Estimates, from a fitted model

For each compound: ML-estimated average volume per atom [Å³]; ML-estimated thermal conductivity [W/(cm K)]; ML-estimated Debye temperature [kelvin]; ML-estimated melting point [K]
Cs3W3S4I4 = 34 0.009 120 1100
HfFeGa = 15.6 0.08 340 1600
Ca3Si3B2O12 = 10.7 0.046 740 1800
F1.5Cl3.5Pt = 22 0.019 160 410
V6H2Br2ClF = 14.9 0.021 300 1100
Al4C7Br = 13.7 0.11 490 1700
ordered GdZn2.5Hg0.5 = 19.5 0.17 240 1200
YMo2H6NO9 = 11.4 0.016 340 790
Cs2LiNdAl2O6 = 15.7 0.013 360 1600
La4Se7O20 = 15.4 0.017 270 1100
F6GaMnTl = 14.6 0.013 270 960
Sb2H6V3OF14 = 12.2 0.013 260 600
Cu4Fe9S9 = 15.2 0.027 330 1200
Ba2LaTaCo2O8 = 13.6 0.019 390 1900
Nd0.4Er0.6CrSO6 = 12.4 0.026 440 1700
CaTl2 = 28 0.23 160 960
SmH5C2NbSe7 = 19.7 0.011 190 760
Ca5Sn2P6 = 24 0.018 360 1500
Ca3(AsSe4)(AsO4) (P-1) = 20 0.016 270 1100
Y5ZrN6 = 13.8 0.22 600 2700
DyLaSi2O7 = 12.9 0.020 440 1900
YbHoIn = 29 0.10 180 1400
Hf0.9Sn0.1B2O5 = 9.3 0.065 630 1600
GdHC3O6 = 11.4 0.023 350 910